Learned estimates of DFT results for known or invented materials (not calculations).

Crystal	Space group	System	Functional	Remark	Result
rhombohedral K<sub>2</sub>Ba<sub>2</sub>(CO<sub>3</sub>)<sub>3</sub>	R3	-	ML-r²SCAN shifted to the HSE06 gap	-	589 nm birefringence 0.068
Zr3Zn3Sn	Imm2	-	ML-r²SCAN	-	magnetic moment per atom 0.001 μB/atom
monoclinic ErCaGe	Pm	-	ML-r²SCAN	-	B/G 1.46
monoclinic CaBiF<sub>5</sub>	Cc	-	ML-r²SCAN	-	wavenumber ν̃ of the most intense IR line 287 cm^-1
rhombohedral Sr<sub>3</sub>MgPdO<sub>6</sub>	R-3c	-	ML-r²SCAN	-	lattice vibrational free energy at 298 K 28 meV/atom
orthorhombic Nb<sub>3</sub>Ni<sub>2</sub>GeRu<sub>2</sub>	Pmmm	-	ML-r²SCAN	-	reflectance (λ = 550 nm) 57.7 %
trigonal V<sub>4</sub>Ru<sub>3</sub>Pt<sub>2</sub>	P3	-	ML-r²SCAN	-	N(E<sub>F</sub>) including spin-orbit coupling 0.72 per eV per atom
tetragonal Ti<sub>2</sub>V<sub>3</sub>Mo<sub>4</sub>	P4/n	-	ML-r²SCAN	-	elastic tensor component C<sub>12</sub> 151 GPa
GaFe10Ge3MoC	C2/m	-	ML-r²SCAN	-	ρλ along the most favorable axis 18.0 ×10⁻¹⁶ Ω m²
Ca$_2$ErIrSn	P4/mmm	-	ML-r²SCAN	-	wavelength of the dip in reflectivity 467 nm
orthorhombic YCo<sub>2</sub>Ga	Pmma	-	ML-r²SCAN	-	lowest plasmon excitation energy 14.6 eV
orthorhombic Ba<sub>2</sub>BeAs<sub>2</sub>	Pnma	-	ML-HSE06	-	predicted smallest valence-to-conduction band separation at the same k-point 1.29 eV
monoclinic BaSr<sub>8</sub>Au<sub>4</sub>	C2/m	-	ML-r²SCAN	-	D<sub>calc</sub> 4.74 g/cm³
orthorhombic sodium monophosphide (NaP)	P2<sub>1</sub>2<sub>1</sub>2<sub>1</sub>	O on the P site	ML-HSE06	further charges may be stable	E<sub>c</sub> − ε(0/−) 0.81 eV
orthorhombic CaPd	Cmcm	-	ML-r²SCAN	-	Debye temperature from the mean lattice vibrational frequency 237 K
orthorhombic Cs<sub>2</sub>CePS<sub>3</sub>F<sub>2</sub>	Pnma	-	ML-r²SCAN+rVV10	-	splitting between the top valence band and the next same-spin band 0.000 eV
Pm-3m TbMg (100) on Pnma LaLuO<sub>3</sub> (100)	-	-	ML-r²SCAN+rVV10	-	interface dipole 1.06 eV
monoclinic CaSc<sub>4</sub>O<sub>7</sub>	C2/c	at a temperature of 300 K	ML-r²SCAN	-	coherence contribution to lattice thermal conductivity in percent 11.2
BaSr7PbTi7O24	R3m	-	ML-r²SCAN+U shifted to the HSE06 gap	-	589 nm birefringence 0.0081
monoclinic Ta<sub>5</sub>Al<sub>2</sub>Ga<sub>3</sub>O<sub>20</sub>	P2/c	-	ML-r²SCAN+rVV10	-	Young's modulus 280 GPa
orthorhombic SrAu<sub>10</sub>Bi	Pmmm	-	ML-r²SCAN	-	mean acoustic wave velocity 1.35 km/s
monoclinic BaSrNi	C2/m	-	ML-r²SCAN+rVV10	-	elastic tensor component C<sub>12</sub> 8 GPa
hexagonal Sc<sub>6</sub>CoTe<sub>2</sub>	P-62m	-	ML-PBEsol	-	D<sub>calc</sub> 5.12 g/cm³
orthorhombic Au<sub>2</sub>GeS<sub>3</sub>	Pnnm	-	ML-HSE06	-	predicted smallest valence-to-conduction band separation at the same k-point 1.92 eV